Estimates, from a fitted model

Columns: ML-estimated volume modulus [gigapascals]; ML-estimated hardness [GPa]; ML-estimated volume per atom [Å³]
In0.539Nb0.6Ga2.4Te4 29.5 1.6 29.9
CaFeSbF 65 3.1 18.57
As12Hf 52 3.8 21.5
Zn0.95Be0.05Te 52 1.4 27.7
Zr0.5Mn0.5 112 5.0 17.19
Rb1.96Na0.04Cr2O7 20.1 1.6 17.70
Mn0.3867Ga0.2666Fe0.58Ge0.0667 114 5.6 12.73
Re0.08Mo0.92B2 299 19 8.75
ErSb2 62 2.5 26.5
La0.97Y0.03N0.94 120 9 18.42
Gd4Os 53 1.7 28.3
MnSiSb2 48.9 3.2 25.4
MoO 228 11 11.21
NHf2 192 11 15.35
ZnMnGe2O6 116 6.5 11.66
Ti4.952Si2.88Ga0.126Al0.042 137 13 15.54
Al0.8Co6.32W0.8272O0.0528 [Pm-3m] 205 4.5 11.57
Rb2HBr2Cl 14.5 0.29 31.1
Ba5NiBr3F9 47.5 1.8 20.1
RbMg13 [Fm-3c, cubic] 30.4 1.5 26.1
Cr2F 118 5.9 11.95
Sn(W3O4)2 166 11 12.77
CsS2O7 12.8 1.5 17.64
GaVO4 [P3121, trigonal] 40.0 6.2 13.74